the Ti-V-Hg compound Ti2VHg [P42/mmc] was studied in ML-r²SCAN, where its shear modulus equals 63 GPa.

the Y-Ir-Zn compound Y12Ir6Zn [Im-3] was studied in ML-r²SCAN, where its shear modulus equals 26.7 GPa.